Surrogate-model predictions

- garnet Al5Y3O12, ruthenium interstitial migration, triply positive: ML-estimated r2SCAN meta-GGA migration barrier 1.31 eV
- bixbyite Y2O3, chlorine interstitial migration, singly negative: ML-estimated HSE06 hybrid DFT migration barrier 1.52 eV
- diamond-cubic C, carbon-vacancy-assisted migration of carbon-site tellurium, doubly negative: ML-predicted HSE06 hybrid DFT migration barrier 10.28 eV
- bixbyite In2O3, tungsten interstitial migration, doubly positive: ML-estimated r2SCAN meta-GGA migration barrier 1.61 eV
- SnO2 (P42/mnm), S migration by the interstitial mechanism, rutile, charge 0: surrogate r2SCAN meta-GGA migration barrier 0.74 eV
- β-Ga2O3, chromium interstitial migration, singly positive: estimated HSE06 hybrid DFT migration barrier 0.34 eV
- zinc-blende ZnTe, zinc-vacancy-assisted migration of zinc-site tungsten, doubly negative: ML-predicted r2SCAN meta-GGA migration barrier 1.63 eV
- zinc-blende BAs, calcium interstitial migration, doubly positive: ML-r2SCAN meta-GGA migration barrier 1.82 eV
- fcc Ir, fluorine interstitial migration: surrogate r2SCAN meta-GGA migration barrier 1.35 eV
- C54 TiSi2, silicon-vacancy-assisted migration of silicon-site aluminum: ML-r2SCAN meta-GGA migration barrier 1.09 eV
- anatase TiO2, tantalum interstitial migration, triply positive: ML-predicted HSE06 hybrid DFT migration barrier 1.85 eV
- zircon-type HfSiO4, rhenium interstitial migration, singly positive: ML-HSE06 hybrid DFT migration barrier 1.54 eV
- InGaAs2 (P-4m2), Co migration by the interstitial mechanism, ordered zinc-blende, charge +3: ML-r2SCAN meta-GGA migration barrier 0.74 eV
- 4H-SiC, phosphorus interstitial migration, singly positive: ML-r2SCAN meta-GGA migration barrier 1.76 eV
- zinc-blende AlAs, vanadium interstitial migration, singly positive: surrogate r2SCAN meta-GGA migration barrier 1.2 eV
- zinc-blende CdTe, antimony interstitial migration, singly positive: ML-predicted HSE06 hybrid DFT migration barrier 0.57 eV